Estimated by a model fitted to DFT

| Compound | Space group | System | Method | Result |
|---|---|---|---|---|
| diamond cubic Si | Fd-3m | interstitial Cu next to interstitial Ni | ML-predicted HSE06 hybrid DFT | pair binding energy (n-type limit, EF = Ec, isolated defects minus complex) 0.18 eV |
| theta-Al2O3 | - | complex formed by a Hf atom occupying an Al lattice site and a Sr atom occupying an Al lattice site | surrogate HSE06 hybrid DFT | pair binding energy (EF = Ev + Eg/2, isolated defects minus complex) 0.67 eV |